All values below are estimates from a machine-learned model of what the named method would give, not calculations or measurements. Some random noise has been added.

Here the relaxed film-substrate work of separation for the TiN(001)-on-C-ended W2C(110) (ζ-Fe2N structure) interface carrying N impurities at 6.3e14 cm⁻² (remark: this method has passed no lab check, and failed one on pairs that react) is given by ML-r2SCAN+rVV10 as about 1.48 J/m².
For a system consisting of the W(110)/monazite-type LaPO4(010) junction incorporating Cl at 7.0 atoms per nm² (remark: this method failed a lab check: a work of adhesion's change between two substrates), the ML-r2SCAN+rVV10 work of separation (relaxed separated slabs minus the joined interface, per unit area, with the impurity on its preferred side) is about 0.5 J/m2.
For an interface holding 7.9 atoms of H per square nanometre between Bi(0001) and tungsten carbide-type TaN(10-10) (remark: not checked against measurements), the separation energy per unit area (after relaxation, impurity kept on the side that minimizes the energy) expected from ML-r2SCAN is 0.1 J/m².
What does ML-HSE06 give for the pair binding energy of an extra Cr atom between lattice sites in the first coordination shell of a single N atom replacing Ge in germanium (remark: all defects neutral)? 3.13 eV.
ML-HSE06 pair binding energy (energy of the isolated neutral defects minus that of the neutral pair) for SiGe, ordered as zinc blende (the real alloy is random) with an extra Zn atom between lattice sites sitting right next to the Mg-on-Si substitution: about 2.16 eV.
With exchange and correlation described by ML-HSE06, the pair dissociation energy (energy needed to split the neutral pair into isolated neutral defects) for a pair of adjacent defects in SiGe, ordered as zinc blende (the real alloy is random) comprising a single Br atom replacing Ge and substitutional Ba on the Si site is about 3.4 eV.
Density functional theory with ML-r2SCAN puts the work of separation (relaxed separated slabs minus the joined interface, per unit area, with the impurity on its preferred side) for a layer of Pt(001) on a substrate of WO3(010) (monoclinic tungsten trioxide structure) with 3.6 atoms of S per square nanometre sandwiched between them (remark: not checked against measurements) at 0.12 J/m².
The ML-HSE06 functional places the defect-pair binding energy for InGaAs2 (P-4m2) with a vacant As site sitting right next to an extra Hf atom between lattice sites (remark: all defects neutral) at 1.91 eV.
Density functional theory with ML-r2SCAN+rVV10 puts the relaxed interfacial work of separation for the interface between Mo(110) and CaO(110) (rock salt structure) containing F at an areal density of 12.4 nm^-2 (remark: this method failed a lab check: a work of adhesion's change between two substrates) at 1.91 J/m².
The ML-r2SCAN+rVV10 number for the relaxed separation energy per unit area of the Rh(001)/Ga2O3(100) (β-gallia structure) boundary decorated with 7.1e14 Cl atoms per square centimetre (remark: this method failed a lab check: a work of adhesion's change between two substrates) is 0.4 J/m².
The table lists the ML-HSE06 binding energy (drop in energy from two distant neutral defects to one neutral pair) for the 1NN complex of Ga on the Si sublattice with Sr occupying one Ge site in SiGe, ordered as zinc blende (the real alloy is random) as about 1.0 eV.
Result for a pair of adjacent defects in rutile GeO2 comprising the As_Ge substitutional defect and the Ag_i defect (remark: all defects neutral), ML-HSE06 level, defect-pair binding energy: 0.62 eV.
For reference, the ML-HSE06 neutral complex binding energy for SiGe (F-43m) with substitutional Al on the Ge site sitting right next to the Be-on-Si substitution is about -0.1 eV.
For reference, the ML-HSE06 neutral binding energy (referenced to the two isolated neutral defects, positive if pairing is favoured) for the nearest-neighbour pair of Bi occupying one O site and a single Ta interstitial in bixbyite Y2O3 is about 3.9 eV.
With the ML-HSE06 functional, the association energy (energy released on pairing, with all species neutral) for the nearest-neighbour configuration of one O atom in place of a host P atom and a single C atom replacing In in InP (F-43m) works out to 1.39 eV.
The short answer is that the ML-r2SCAN relaxed work of separation (impurity left on the energetically preferred surface) for the Re(0001)/ZnO(10-10) (wurtzite structure) junction incorporating 7.0 S atoms per square nanometre (remark: not checked against measurements) is 0.04 J/m2.
